Machine-learning estimates for real and hypothetical materials:

With ML-DFT (PBEsol), we obtain for Be3VSc3B2 [P-62m, no. 189] a maximum on-site magnetic moment of 1.3 Bohr magnetons.

With ML-HSE06 hybrid DFT, we obtain for Ni7Na10Ge12O36 [C2/m, no. 12] a maximum on-site magnetic moment of 1.8 Bohr magnetons.

Calculations on Sn4TaOs3K8O24 [P1, no. 1] with ML-r2SCAN meta-GGA yield a maximum on-site magnetic moment of 0.7 Bohr magnetons.

With ML-r2SCAN meta-GGA, we obtain for Ru47Co16Ge [Cm, no. 8] a maximum on-site magnetic moment of 1.7 Bohr magnetons.

With ML-r2SCAN meta-GGA, we obtain for Co4Ti5Si [P3m1] a maximum on-site magnetic moment of 1.4 Bohr magnetons.

Calculations on MnTl3O3 [P-1, no. 2] with ML-r²SCAN+U yield a maximum on-site magnetic moment of 3.3 Bohr magnetons.

Calculations on AlNi5P [P4/mmm, no. 123] with ML-r2SCAN meta-GGA yield a maximum on-site magnetic moment of 0.17 Bohr magnetons.

With ML-r2SCAN meta-GGA, we obtain for Ag4IrCo3 [R-3m, no. 166] a maximum on-site magnetic moment of 2.1 Bohr magnetons.

With ML-r2SCAN meta-GGA, we obtain for Cr2VSi6 [C222, no. 21] a maximum on-site magnetic moment of 0.6 Bohr magnetons.

With ML-r²SCAN+U, we obtain for AlSmMn2O6 [C2/c, no. 15] (remark: 4f moments left out) a maximum on-site magnetic moment of 3.5 Bohr magnetons.

Calculations on copper(II) tantalate (CuTa2O6) [I222, no. 23] with ML-r²SCAN+U yield a maximum on-site magnetic moment of 0.7 Bohr magnetons.

Calculations on Fe5SnN4 [P1, no. 1] with ML-r2SCAN meta-GGA yield a maximum on-site magnetic moment of 3.0 Bohr magnetons.

Calculations on RuPdP [P4/nmm] with ML-r2SCAN meta-GGA yield a maximum on-site magnetic moment of 0.23 Bohr magnetons.

Calculations on Co4FeGa4Ti3As4 [R3m, no. 160] with ML-r2SCAN meta-GGA yield a maximum on-site magnetic moment of 1.8 Bohr magnetons.

With ML-r2SCAN meta-GGA, we obtain for CoZr4 [Fdd2, no. 43] a maximum on-site magnetic moment of 0.9 Bohr magnetons.

Calculations on Gd2TiNiO6 [P21/c] with ML-r2SCAN meta-GGA yield a maximum on-site magnetic moment of 7 Bohr magnetons.